Machine-learning estimates, not calculations

compound	theory	remark	interfacial work of separation [J/m^2]
monoclinic SrBi2O4 (100) on a trigonal germanium dioxide (10-11) substrate	surrogate r2SCAN+rVV10	-	0.45
cubic iron monosilicide (110) on a tetragonal strontium hydride bromide (001) substrate	surrogate r2SCAN+rVV10	-	0.3
D88 pentatitanium trisilicide (0001) on a cubic niobium-tin (111) substrate	surrogate r2SCAN+rVV10	-	4.2
fcc gold (111) on a cubic YIr2 (111) substrate	surrogate r2SCAN+rVV10	-	3.35
orthorhombic Pd3S (110) on a tetragonal PdHg (111) substrate	surrogate r2SCAN+rVV10	-	2.71
Au(001) on Nb-ended Nb2AlC(0001) (211 MAX structure)	surrogate r2SCAN+rVV10	this method has passed no lab check, and failed one on pairs that react	4.38
CsCl-type TbZn (110) on a rhombohedral KErS2 (10-14) substrate	surrogate r2SCAN+rVV10	this method failed a lab check: work of separation	1.27
hexagonal niobium diboride (10-11) on an α-Ti3AlC2 (0001) substrate	surrogate r2SCAN+rVV10	-	4.32
tetragonal Ti5Se4 (110) on a hcp lutetium (10-10) substrate	surrogate r2SCAN+rVV10	-	1.91
antifluorite diiridium phosphide (100) on an orthorhombic AgCu2PS4 (010) substrate	surrogate r2SCAN+rVV10	this method failed a lab check: work of separation	1.98
rhombohedral calcium hexafluoroplatinate (11-20) on a rhombohedral CaPdF6 (11-20) substrate	surrogate r2SCAN+rVV10	-	1.2
orthorhombic palladium monosilicide (111) on a face-centered cubic silver (100) substrate	surrogate r2SCAN+rVV10	-	2